Formula & Method & Remark & Schottky barrier to the conduction band [eV] \\
\hline
interface between AuPb2 and 6H-SiC (000-1) & ML-r2SCAN with HSE06 band edges & this method failed a lab check & 1.35 \\
interface between Cu2As and c-BN (110) & ML-r2SCAN with HSE06 band edges & this method failed a lab check & 2.68 \\
CuAl2 on InGaAs2(001) & ML-r2SCAN with HSE06 band edges & this method failed a lab check & -0.14 \\
VRh on Si(111) & ML-r2SCAN with HSE06 band edges & this method failed a lab check & 0.54 \\